Properties predicted by machine learning for real and hypothetical materials (not calculations).

Compound & Space group & Case & Theory & Remark & Acceptor level (0/−) above E$_v$ [eV] \\
\hline
neptunium zinc arsenide (NpZn$_3$As$_3$) & No. 148 & Np vacancy & ML-r2SCAN+rVV10 with HSE06 band edges & further charges may be stable & 0.0 \\